{"formula": "GaSb/In0.125Al0.875As0.5625Sb0.4375 interface grown on In0.5Al0.5As(001)", "xc": "ML-HSE06 with spin–orbit coupling", "remark": "this method failed a lab check", "conduction band offset (second layer relative to the first layer) [eV]": 0.0}
{"formula": "orthorhombic Zr2PdZn3(011) surface", "sg": "Fmmm, no. 69", "xc": "ML-DFT (r2SCAN)", "workfunction [eV]": 4.0}